Estimates from a network trained on simulations for known or invented materials.

| formula | space group | system | method | E_mig [eV] |
|---|---|---|---|---|
| Ni2V2O7 | P-1 | Ni migration by the vacancy mechanism, charge: 2, path: the easiest | ML-HSE06 on a learned potential's paths | 1.15 |
| AlIn2P3 | Imm2 | V_In migration, ion charge: 2, path: the easiest | ML-r2SCAN+rVV10 on a learned potential's paths | 1.52 |
| ordered Hf0.5Ti0.5O2 | Cmmm | V_O migration, ion charge: -2, path: the easiest | ML-r2SCAN on a learned potential's paths | 1.00 |
| Y2NiO4 | Pnma | V_Ni migration, ion charge: 2, path: the easiest | ML-HSE06 on a learned potential's paths | 1.64 |
| Hf2Ca3O7 | I4/mmm | V_O migration, ion charge: -2, path: the easiest | ML-HSE06 on a learned potential's paths | 0.50 |
| Fe7Sc3B2 | R-3m | Fe interstitial migration, path: the easiest | ML-r2SCAN on a learned potential's paths | 0.58 |
| GaLaCu2S4 | I-4 | Cu interstitial migration, ion charge: 1, path: the easiest | ML-r2SCAN on a learned potential's paths | 0.13 |
| MgY4Si3O12 | P-1 | V_O migration, path: the easiest | ML-r2SCAN on a learned potential's paths | 1.08 |